Estimates, from a fitted model

Columns: ML-estimated highest Raman-active frequency [wavenumbers]; ML-estimated formation enthalpy [eV per atom]
SiIBr is 441, -0.54
PdCs2N2 is 1118, -0.23
cesium tetrabromopalladate is 240, -1.44
Sc2MnO4 is 653, -3.40
CoIn2O4 (Fd-3m) is 637, -1.75
Si(Al3O5)4 is 1011, -3.43
TcSb3O8 is 905, -1.51
CoYTeS6 is 403, -0.79